Estimates for ideal, clean interfaces

a film of Yb(111) (Fm-3m) on TiSi(110) (Pnma) was studied in ML-estimated r2SCAN+rVV10, where its work of interfacial separation equals 2.12 J/m2.

Within ML-estimated r2SCAN+rVV10, Ir(001) on MoN(10−11) (remark: this method has passed no lab check, and failed one on pairs that react) is found to have a work of separation (WoS) of 4.57 J/m2.

a film of TaB(010) (Cmcm) on CuBSe2(101) (I-42d) was studied in ML-estimated r2SCAN+rVV10 (remark: this method failed a lab check: work of separation), where its work of interfacial separation equals 3.08 J/m2.

Within ML-estimated r2SCAN+rVV10, a film of PbTiO3(100) (P4mm) on SrCl2(110) (Fm-3m) is found to have a work of interfacial separation of 0.88 J/m2.

a film of IrGe4(10-11) (P3121) on Fe(110) (Im-3m) was studied in ML-estimated r2SCAN+rVV10, where its work of interfacial separation equals 3.36 J/m2.

a film of W5Si3(110) (I4/mcm) on LaPd3(110) (Pm-3m) was studied in ML-estimated r2SCAN+rVV10, where its work of interfacial separation equals 3.59 J/m2.

Within ML-estimated r2SCAN+rVV10, a film of MgAg(100) (Pm-3m) on RbAlF4(001) (P4/mbm) (remark: this method failed a lab check: work of separation) is found to have a work of interfacial separation of 0.15 J/m2.

Within ML-estimated r2SCAN+rVV10, Rh(001) on VB(101) (remark: this method has passed no lab check, and failed one on pairs that react) is found to have a work of separation (WoS) of 5.16 J/m2.

Within ML-estimated r2SCAN+rVV10, Fm-3m Pb(100) on Pm-3m Ni3Si(100) is found to have a work of interfacial separation of 2.98 J/m2.

Sr(111) on Re-terminated ReB2(0001) was studied in ML-estimated r2SCAN+rVV10 (remark: this method has passed no lab check, and failed one on pairs that react), where its work of separation (WoS) equals 2.03 J/m2.

a film of SrGeTeO6(11-20) (P312) on SrCuAs(10-12) (P63/mmc) was studied in ML-estimated r2SCAN+rVV10, where its work of interfacial separation equals 1.93 J/m2.

a film of TiO2(100) (P42/mnm) on ZrSe3(001) (P21/m) was studied in ML-estimated r2SCAN+rVV10, where its work of interfacial separation equals 0.23 J/m2.

a film of Ti(0001) (P63/mmc) on Ti2GaC(0001) (P63/mmc) was studied in ML-estimated r2SCAN+rVV10, where its work of interfacial separation equals 4.36 J/m2.

Within ML-estimated r2SCAN+rVV10, a film of Ho(10-10) (P63/mmc) on Ba4Sb2O(001) (I4/mmm) (remark: this method failed a lab check: work of separation) is found to have a work of interfacial separation of 0.99 J/m2.

Within ML-estimated r2SCAN+rVV10, a film of HgIn(01-12) (R-3m) on MoO2(101) (P42/mnm) is found to have a work of interfacial separation of 1.19 J/m2.

P-6m2 WC(10-10) on I4/mcm Mo2B(211) was studied in ML-estimated r2SCAN+rVV10, where its work of interfacial separation equals 5.29 J/m2.